| Compound | Symmetry | Theory | Largest longitudinal open-circuit electric field per unit uniaxial stress [mV m/N] |
|---|---|---|---|
| FeHfAsO$_6$ | P4$_2$nm | ML-r²SCAN+U and HSE06 | 10 |